ML-r2SCAN+rVV10 with HSE06 band edges predicts that Ga₂AsP (100) [zincblende (110)] grown on PbSe (110) has a VBM of Ga₂AsP relative to PbSe of 0.0 eV. ML-r2SCAN+rVV10 with HSE06 band edges gives CdSnAs₂ (110) grown on trigonal SiO₂ (101̄0) a VBM of CdSnAs₂ relative to SiO₂ of 3.6 eV. ML-r2SCAN+rVV10 with HSE06 band edges predicts that CsF (100) grown on NaMgAs (001) has a VBM of CsF relative to NaMgAs of -4.8 eV. ML-r2SCAN+rVV10 with HSE06 band edges gives P42/mnm TiO2(110) on Fd-3m Ge(110), fit 2 a VBM of TiO₂ relative to Ge of -2.9 eV. ML-r2SCAN+rVV10 with HSE06 band edges gives AgScO₂ (0001) grown on CsAu (110) a VBM of AgScO₂ relative to CsAu of -1.1 eV. ML-r2SCAN+rVV10 with HSE06 band edges gives BaMgF₄ (010) grown on ScPtSb (110) a VBM of BaMgF₄ relative to ScPtSb of -7.1 eV. ML-r2SCAN+rVV10 with HSE06 band edges predicts that MgTiO₃ (011̄2) grown on SrTiO₃ (110) has a VBM of MgTiO₃ relative to SrTiO₃ of -0.5 eV. ML-r2SCAN+rVV10 with HSE06 band edges predicts that Al₄CO₄ (010) grown on ZnSe (100) has a VBM of Al₄CO₄ relative to ZnSe of -2.2 eV.